Q: What does ML-r2SCAN give for LiPO3 (space group C2/c)?
A: The vibrational contribution to the free energy at 50 K is 97 meV/atom.

Q: What does ML-r2SCAN give for Y4SiC2 (space group Cmcm)?
A: The vibrational contribution to the free energy at 50 K is 43 meV/atom.

Q: What does ML-r2SCAN give for the praseodymium zirconium oxide PrZr4O9 (space group P1)?
A: The vibrational contribution to the free energy at 50 K is 63 meV/atom.

Q: What does ML-r2SCAN give for MgCaSi2O6 (space group C2/c)?
A: The vibrational contribution to the free energy at 50 K is 89 meV/atom.

Task: estimate the ML-r2SCAN result for K2YTeO6 (space group Fm-3m).
Answer: vibrational contribution to the free energy at 50 K 53 meV/atom

Task: estimate the ML-r2SCAN result for the yttrium iron oxide YFeO3 (space group P63cm).
Answer: vibrational contribution to the free energy at 50 K 64 meV/atom

Task: estimate the ML-r2SCAN+U result for the barium titanium tantalum oxide Ba3TiTa2O9 (space group C2/c).
Answer: vibrational contribution to the free energy at 50 K 55 meV/atom

Q: What does ML-r2SCAN+rVV10 give for the silver aluminum tin telluride AgAlSnTe4 (space group Pbca)?
A: The vibrational contribution to the free energy at 50 K is 21 meV/atom.

Task: estimate the ML-r2SCAN+rVV10 result for K2Si2Se5 (space group C2/c).
Answer: vibrational contribution to the free energy at 50 K 31 meV/atom

Q: What does ML-r2SCAN give for Zn2SiS4 (space group I-42m)?
A: The vibrational contribution to the free energy at 50 K is 47 meV/atom.

Q: What does ML-r2SCAN give for the calcium tin oxide Ca3Sn2O7 (space group Cmc21)?
A: The vibrational contribution to the free energy at 50 K is 61 meV/atom.

Q: What does ML-r2SCAN give for the yttrium silver tungsten oxide YAgW2O8 (space group C2/m)?
A: The vibrational contribution to the free energy at 50 K is 67 meV/atom.

Q: What does ML-r2SCAN give for the barium cobalt silicide BaCo2Si2 (space group I4/mmm)?
A: The vibrational contribution to the free energy at 50 K is 42 meV/atom.

Task: estimate the ML-r2SCAN result for the platinum tin selenide PtSnSe (space group P21/c).
Answer: vibrational contribution to the free energy at 50 K 27 meV/atom

Q: What does ML-r2SCAN+rVV10 give for the barium yttrium gold telluride BaYAuTe3 (space group Cc)?
A: The vibrational contribution to the free energy at 50 K is 15 meV/atom.

Task: estimate the ML-r2SCAN result for intermetallic Zr3Bi (space group Pm-3m).
Answer: vibrational contribution to the free energy at 50 K 22 meV/atom

Task: estimate the ML-r2SCAN+rVV10 result for MgSbF5 (space group Cmcm).
Answer: vibrational contribution to the free energy at 50 K 50 meV/atom

Task: estimate the ML-r2SCAN result for the zirconium osmium platinum antimonide Zr2OsPtSb2 (space group I-42d).
Answer: vibrational contribution to the free energy at 50 K 29 meV/atom

Task: estimate the ML-r2SCAN result for intermetallic Y14Zn5In7Cu (space group P63/mmc).
Answer: vibrational contribution to the free energy at 50 K 20 meV/atom

Task: estimate the ML-r2SCAN result for RaZn3(CO3)4 (space group R32).
Answer: vibrational contribution to the free energy at 50 K 100 meV/atom

Q: What does ML-r2SCAN+rVV10 give for the strontium gallium antimonide SrGaSb (space group P3m1)?
A: The vibrational contribution to the free energy at 50 K is 20 meV/atom.

Q: What does ML-r2SCAN give for the lithium erbium oxide LiErO2 (space group R-3m)?
A: The vibrational contribution to the free energy at 50 K is 57 meV/atom.

Task: estimate the ML-r2SCAN+rVV10 result for the yttrium selenide YSe3 (space group Cmcm).
Answer: vibrational contribution to the free energy at 50 K 25 meV/atom

Task: estimate the ML-r2SCAN result for intermetallic Hf2TiAl (space group Fm-3m).
Answer: vibrational contribution to the free energy at 50 K 29 meV/atom